Estimates from a network trained on simulations for known or invented materials (not simulated directly)

Sc5Mg4Hf (P4/mmm); ML-r²SCAN; reflectance (550 nm) 55 %
Tb6PdPt3Au6 (P-62m); ML-r²SCAN; reflectance (550 nm) 45 %
Co1 Ni1 Zr1 (C2/m, #12); ML-r²SCAN; reflectance (550 nm) 56 %
La1 N3 Zr2 (Immm, #71); ML-r²SCAN; reflectance (550 nm) 34 %
Ca2GeSbN (P422); ML-r2SCAN+rVV10; reflectance (550 nm) 37 %
As1 Au6 Ba2 Ge1 (P-4m2, #115); ML-r²SCAN; reflectance (550 nm) 51 %
Al1 Au1 Sc4 (P21/m, #11); ML-r²SCAN; reflectance (550 nm) 51 %
YPdGe2 (P4/nmm); ML-r²SCAN; reflectance (550 nm) 54 %
LaMg2S3 (P-3m1); ML-r²SCAN; reflectance (550 nm) 12 %
La2 Ni1 Y1 (Pnma, #62); ML-r²SCAN; reflectance (550 nm) 61 %
Ag3 Au2 Cu4 (Cmm2, #35); ML-r²SCAN; reflectance (550 nm) 70 %
Cr1 Pd3 Sc2 (P63/mmc, #194); ML-r²SCAN; reflectance (550 nm) 54 %